Machine-learning estimates, not calculations

Q: What does estimated HSE06 give for the Be-C pair (Be_{Ga}–Cᵢ) in beta-Ga₂O₃ (C2/m)?
A: The E_b (E_F at the CBM, > 0 is attractive) is 0.6 eV.

Task: estimate the ML-predicted HSE06 result for the N-N pair (N_{O}–Nᵢ) in HfO₂ (Pca2₁) (remark: shallow levels aren't counted).
Answer: (+/2+) double donor level above the valence band 2.19 eV

Q: What does ML-predicted r²SCAN give for Moᵢ diffusion in bixbyite In₂O₃ (+4 charge state)?
A: The migration barrier is 1.68 eV.

Task: estimate the ML-HSE06 result for the P-Cu pair (P_{C}–Cuᵢ) in 4H-SiC (P6₃mc).
Answer: E_b (E_F at the CBM, > 0 is attractive) 0.77 eV

Task: estimate the ML-estimated HSE06 result for the Ta-Y pair (TaSn–YSn) in rutile SnO₂.
Answer: E_b (neutral pair from neutral constituents, > 0 is attractive) 2.88 eV

Task: estimate the ML-estimated HSE06 result for Al on Mo's site next to F on S's site in 2H-MoS2 (P63/mmc).
Answer: E_b ((Al_{Mo}-F_{S})⁻ from Al_{Mo}²⁻ + F_{S}⁺, > 0 is attractive) 1.83 eV

Task: estimate the ML-predicted HSE06 result for the In-vacancy pair (InBe–VO) in alpha-BeO.
Answer: E_b (neutral pair from neutral constituents, > 0 is attractive) 4.08 eV

Q: What does surrogate HSE06 give for Al on Zr's site next to As on Zr's site in monoclinic ZrO2 (P21/c)?
A: The E_b ((Al_{Zr}-As_{Zr})⁰ from Al_{Zr}⁻ + As_{Zr}⁺, > 0 is attractive) is 0.55 eV.

Q: What does estimated HSE06 give for Cd on Ge's site next to Si on Ge's site in diamond-cubic Ge (Fd-3m)?
A: The E_b ((Cd_{Ge}-Si_{Ge})²⁻ from Cd_{Ge}²⁻ + Si_{Ge}⁰, > 0 is attractive) is -0.01 eV.

Q: What does surrogate r²SCAN give for Asᵢ diffusion in rhombohedral TaLiO₃ (-1 charge state)?
A: The migration barrier is 0.67 eV.

Task: estimate the estimated HSE06 result for C on O's site next to Y on Sr's site in tetragonal SrTiO3 (I4/mcm).
Answer: E_b ((C_{O}-Y_{Sr})⁻ from C_{O}²⁻ + Y_{Sr}⁺, > 0 is attractive) 0.09 eV

Task: estimate the ML-estimated HSE06 result for the F-Ti pair (FO–TiGe) in hexagonal GeO₂.
Answer: E_b (E_F at midgap, > 0 is attractive) 0.42 eV